ML estimates for possibly hypothetical materials (not simulated directly):

Formula & Symmetry & System & Theory & Remark & Trap level E$_{t}$ − E$_{v}$ (-/0) [eV] \\
\hline
rhombohedral Ga$_{2}$(ZrN$_{2}$)$_{3}$ & R-3c & silicon atom occupying a nitrogen lattice site & ML-DD-RSH-CAM & further charges may be stable & 1.9 \\
BaMgP2O7 & P-1 & interstitial O & ML-r²SCAN with HSE06 band edges & further charges may be stable & 2.8 \\
cubic ordered Ga$_{0.75}$Al$_{0.25}$Sb & P-43m & interstitial antimony & ML-r²SCAN with HSE06 band edges & further charges may be stable & 0.7 \\
LiCa2C3H & P4/mbm & Th on C's site & ML-r²SCAN with HSE06 band edges & further charges may be stable & 1.2 \\
orthorhombic Li$_{2}$InO$_{2}$F & Pmmn & lithium-on-indium antisite defect & ML-hybrid DFT (HSE06) & further charges may be stable & 1.1 \\
triclinic C$_{16}$H$_{16}$N$_{4}$O$_{3}$ & P-1 & silicon atom occupying a hydrogen lattice site & ML-hybrid DFT (HSE06) & further charges may be stable & 2.3 \\
tetragonal magnesium silicon nitride & P4$_{1}$2$_{1}$2 & interstitial magnesium & ML-r²SCAN with HSE06 band edges & further charges may be stable & 4.6 \\
tetragonal ordered CuGa$_{0.5}$Al$_{0.5}$Te$_{2}$ & I-42m & nitrogen atom occupying a tellurium lattice site & ML-hybrid DFT (HSE06) & further charges may be stable & 0.0 \\
K$_{2}$RbBO$_{3}$ & No. 59 & boron interstitial & ML-r²SCAN with HSE06 band edges & further charges may be stable & 4.0 \\
trigonal Ag$_{2}$RhAlO$_{4}$ & P-3m1 & silver-on-rhodium antisite defect & ML-hybrid DFT (HSE06) & further charges may be stable & 1.0 \\
monoclinic Cu$_{2}$CdSnSe$_{2}$S$_{2}$ & C2 & aluminum atom occupying a tin lattice site & ML-hybrid DFT (HSE06) & further charges may be stable & 0.0 \\
BaAu2PbSe4 & C2221 & Au on Ba's site & ML-hybrid DFT (HSE06) & further charges may be stable & 0.1 \\